Estimated by a model fitted to DFT

According to estimated r2SCAN+rVV10, the rhombohedral RbErO₂ (0001)/rhombohedral SmSI (0001) interface has a work of interfacial separation of 0.28 J m⁻².
At the estimated r2SCAN+rVV10 level, the cubic Mo₃Ga (111)/α-ThSiO₄ (100) interface (remark: this method failed a lab check: work of separation) shows a work of interfacial separation of 1.57 J m⁻².
According to estimated r2SCAN+rVV10, the hexagonal Pm (0001)/cubic ScAl₃ (111) interface has a work of interfacial separation of 2.32 J m⁻².
At the estimated r2SCAN+rVV10 level, the cubic TaN (100)/orthorhombic BaTiO₃ (100) interface (remark: this method failed a lab check: work of separation) shows a work of interfacial separation of 2.13 J m⁻².
At the estimated r2SCAN+rVV10 level, the tetragonal Pd₄Se (001)/HfO₂ (010) (Pbca) interface (remark: this method failed a lab check: work of separation) shows a work of interfacial separation of 1.57 J m⁻².
According to estimated r2SCAN+rVV10, the rhombohedral RbLaS₂ (101̄1)/rhombohedral RbHoSe₂ (101̄1) interface has a work of interfacial separation of 1 J m⁻².
According to estimated r2SCAN+rVV10, the monoclinic Pd₅B₂ (100)/monoclinic Ni₃Sn₄ (100) interface has a work of interfacial separation of 3.52 J m⁻².
At the estimated r2SCAN+rVV10 level, the half-Heusler LiAlGe (110)/monoclinic As₂S₃ (010) interface shows a work of interfacial separation of 0.8 J m⁻².
According to estimated r2SCAN+rVV10, Tl(0001) on LiF(001) (rock salt structure) (remark: this method failed a lab check: a work of adhesion's change between two substrates) has a work of separation (WoS) of 0.29 J m⁻².
At the estimated r2SCAN+rVV10 level, the cubic LiBr (100)/orthorhombic perovskite NaMgF₃ (101) interface shows a work of interfacial separation of 0.65 J m⁻².
According to estimated r2SCAN+rVV10, the C (111) (diamond type)/CuPd (110) interface (remark: this method failed its lab check) has a work of separation (WoS) of 1.83 J m⁻².
At the estimated r2SCAN+rVV10 level, the cubic CoGa (110)/fcc Pt (110) interface shows a work of interfacial separation of 4.25 J m⁻².